Values estimated by a neural network for possibly hypothetical materials (not first-principles results).

* SiC(110) [F4̄3m]/hexagonal Sc₅Si₃(0001) interface: ML-r2SCAN+rVV10 (remark: this method failed a lab check) ideal work of separation (W_sep) 3.02 J/m2
* R-3m AgScO2(0001) on C2/m HgCdO2(100): ML-r2SCAN+rVV10 (remark: this method failed a lab check) ideal work of separation (W_sep) 1.14 J/m2